Learned estimates of DFT results for materials that may not exist (not calculations).

We ran ML-r2SCAN on amorphous Fe66Co13Mg9B12 (remark: a learned potential made the glass) and found that its per-atom formation energy is 0.07 eV/atom.
We ran ML-r2SCAN on Ag11Cu3Ca8Sr12Ba2 in P3, #143 and found that its plasma energy is 2.10 eV.
When intermetallic Ba12Cu6V in Im-3, #204 is calculated with ML-r2SCAN, the compression modulus is 14.2 GPa.
When the magnesium scandium aluminum oxide MgScAlO4 in R3m, #160 is calculated with ML-r2SCAN, the electron effective mass m* is 1.67 m₀.
When In0.5Al0.3125Ga0.1875As/InAs0.375P0.1875Sb0.4375 on InAs(110) is calculated with ML-HSE06+SOC (remark: this method failed a lab check), the conduction band discontinuity ΔE_c (positive if higher in InAs0.375P0.1875Sb0.4375) is 0.12 eV.
When K4CTa2O7·2H2O in P-4, #81 is calculated with ML-r²SCAN+rVV10, the estimated band-gap energy is 4.49 eV.
When a-PbO-Na2O (27.4 mol% Na2O, balance PbO) is calculated with ML-r²SCAN with HSE06's shift (remark: a learned potential made the glass; this method failed a lab check), the estimated optical band gap E_g from the Tauc plot is 2.53 eV.
When a cubic ZnTe(110)/t-ZrO2(001) heterostructure is calculated with ML-r²SCAN+rVV10 with HSE06 band edges, the valence band discontinuity ΔE_v (positive if higher in ZnTe) is 3.60 eV.
We ran ML-r2SCAN on Ca6AgIn2 in P-3m1 and found that its ΔE_f is -0.35 eV/atom.
When zinc blende-type BN(110) with a Fe(110) overlayer is calculated with ML-r²SCAN+rVV10 with HSE06 band edges, the Schottky barrier Φ_n is 3.08 eV.
When the Tl(0001)–monolayer GaTe interface is calculated with ML-r²SCAN+rVV10 with HSE06 band edges (remark: this method failed a lab check), the Schottky barrier Φ_n is 0.34 eV.
We ran ML-vdW-DF3-opt2 on the magnesium tantalum nickel sulfide MgTaNi21S52 in Pm, #6 and found that its estimated band-gap energy is 0.00 eV.